Properties predicted by machine learning for materials that may not exist

C7H7IO3 (P21/c, No. 14) by ML-r2SCAN and r2SCAN+rVV10 → clamped-ion dielectric permittivity ε(∞) 3.04
Na5Co2Cu2SO10 (P1, No. 1) by ML-HSE → clamped-ion dielectric permittivity ε(∞) 3.57
SbNO4 (I4mm) by ML-HSE → clamped-ion dielectric permittivity ε(∞) 3.42
FeIn3Ti2O10 (P21, No. 4) by ML-HSE06, on the structure from r2SCAN+U → clamped-ion dielectric permittivity ε(∞) 5.02
Pt2SnO6 (P-1, No. 2) by ML-r²SCAN → clamped-ion dielectric permittivity ε(∞) 6.14
MgMoSe2O2 (R3m, No. 160) by ML-HSE → clamped-ion dielectric permittivity ε(∞) 7.63
BaZr4O9 (Pmmn, No. 59) by ML-r²SCAN → clamped-ion dielectric permittivity ε(∞) 4.44
BiScO3 (P-1, No. 2) by ML-HSE → clamped-ion dielectric permittivity ε(∞) 4.70
AgBiP2Se6 (R3, No. 146) by ML-HSE → clamped-ion dielectric permittivity ε(∞) 8.5
NaYP2S6 (C2, No. 5) by ML-r2SCANh → clamped-ion dielectric permittivity ε(∞) 4.38
Na2Co(SO4)2·2H2O (P-1) by ML-HSE → clamped-ion dielectric permittivity ε(∞) 2.41
Mn2Nb2O5F4 (P4/mmm) by ML-HSE → clamped-ion dielectric permittivity ε(∞) 3.56
K2ZnGeSe4 (I-42m, No. 121) by ML-r2SCANh → clamped-ion dielectric permittivity ε(∞) 4.91
CaAg2SiS4 (I-42m) by ML-HSE → clamped-ion dielectric permittivity ε(∞) 5.16
Ga7AgSb3Te2P3 (C2) by ML-r²SCAN → r2SCAN high-frequency relative permittivity 13.1
Re3Tc3Bi2Te13S2 (C2) by ML-r2SCAN and r2SCAN+rVV10 → clamped-ion dielectric permittivity ε(∞) 16.7